Task: estimate the ML-r²SCAN+SOC result for La2O2(SeO4) (I41/acd).
Answer: spin-splitting energy ΔE (VB) 0.0 meV

Q: What does ML-r²SCAN+SOC give for Ca4BiSbI2 (P2/m)?
A: The spin-splitting energy ΔE (VB) is 0.0 meV.

Q: What does ML-r²SCAN+SOC give for Sr2GaSbTe5 (Cmc21)?
A: The spin-splitting energy ΔE (VB) is 47.9 meV.

Q: What does ML-r²SCAN+SOC give for Ag2InSbO6 (Ibca)?
A: The spin-splitting energy ΔE (VB) is 0.0 meV.

Q: What does ML-r²SCAN+SOC give for RbNbSeS (P-3m1)?
A: The spin-splitting energy ΔE (VB) is 0.0 meV.

Task: estimate the ML-r²SCAN+SOC result for CaZnTe2 (Pmmn).
Answer: spin-splitting energy ΔE (VB) 0.0 meV

Q: What does ML-r²SCAN+SOC give for ordered RbSbTe0.5S1.5 (P1)?
A: The spin-splitting energy ΔE (VB) is 24.3 meV.

Task: estimate the ML-r²SCAN+SOC result for CaRh2F8 (Pnnm).
Answer: spin-splitting energy ΔE (VB) 0.0 meV

Task: estimate the ML-r²SCAN+SOC result for Rb2KTlF6 (Fm-3m).
Answer: spin-splitting energy ΔE (VB) 0.0 meV

Task: estimate the ML-r²SCAN+SOC result for Ag3Bi5O9 (P212121).
Answer: spin-splitting energy ΔE (VB) 5.4 meV

Q: What does ML-r²SCAN+SOC give for Sm2ScAlO6 (P21/c)?
A: The spin-splitting energy ΔE (VB) is 0.0 meV.

Task: estimate the ML-r²SCAN+SOC result for Pb2Al2S5 (R3m).
Answer: spin-splitting energy ΔE (VB) 6.4 meV

Q: What does ML-r²SCAN+SOC give for LiBeAsO4 (I-4)?
A: The spin-splitting energy ΔE (VB) is 0.0 meV.

Q: What does ML-r²SCAN+SOC give for In2NpCl6 (P42/mnm)?
A: The spin-splitting energy ΔE (VB) is 0.0 meV.

Q: What does ML-r²SCAN+SOC give for MgCdAsF (P4/nmm)?
A: The spin-splitting energy ΔE (VB) is 0.0 meV.

Task: estimate the ML-r²SCAN+SOC result for RbInGe3O8 (P-1).
Answer: spin-splitting energy ΔE (VB) 0.0 meV

Q: What does ML-r²SCAN+SOC give for K2FBTe2 (C2/m)?
A: The spin-splitting energy ΔE (VB) is 0.0 meV.

Q: What does ML-r²SCAN+SOC give for K2AgInBr6 (P21/c)?
A: The spin-splitting energy ΔE (VB) is 0.0 meV.

Q: What does ML-r²SCAN+SOC give for NaCdSbBr6 (P312)?
A: The spin-splitting energy ΔE (VB) is 33.7 meV.

Task: estimate the ML-r²SCAN+SOC result for RbTh2(AsO4)3 (C2/c).
Answer: spin-splitting energy ΔE (VB) 0.0 meV

Q: What does ML-r²SCAN+SOC give for BaLiPO4 (P63)?
A: The spin-splitting energy ΔE (VB) is 0.1 meV.

Q: What does ML-r²SCAN+SOC give for ordered CaGe0.5Si0.5N2 (I-4)?
A: The spin-splitting energy ΔE (VB) is 0.0 meV.

Task: estimate the ML-r²SCAN+SOC result for CaGa2C2 (I4/mcm).
Answer: spin-splitting energy ΔE (VB) 0.0 meV

Q: What does ML-r²SCAN+SOC give for RaMn4Pb3S8 (P1)?
A: The spin-splitting energy ΔE (VB) is 5.0 meV.

Q: What does ML-r²SCAN+SOC give for (NH4)2PbF6 (P-3m1)?
A: The spin-splitting energy ΔE (VB) is 0.0 meV.

Task: estimate the ML-r²SCAN+SOC result for Y3Sc5S12 (P21/m).
Answer: spin-splitting energy ΔE (VB) 0.0 meV

Task: estimate the ML-r²SCAN+SOC result for CaZrTiO5 (Pc).
Answer: spin-splitting energy ΔE (VB) 0.0 meV

Q: What does ML-r²SCAN+SOC give for Cs2K6Na3Tl4H6Cl9 (P3m1)?
A: The spin-splitting energy ΔE (VB) is 0.7 meV.

Task: estimate the ML-r²SCAN+SOC result for Sr5MgH6F6 (P-3m1).
Answer: spin-splitting energy ΔE (VB) 0.0 meV

Q: What does ML-r²SCAN+SOC give for Ca2RhVO6 (P21/c)?
A: The spin-splitting energy ΔE (VB) is 0.0 meV.

Task: estimate the ML-r²SCAN+SOC result for CuGdO2 (R-3m).
Answer: spin-splitting energy ΔE (VB) 0.0 meV

Q: What does ML-r²SCAN+SOC give for ordered Cs1.5Li0.5MoO4 (P-3m1)?
A: The spin-splitting energy ΔE (VB) is 0.0 meV.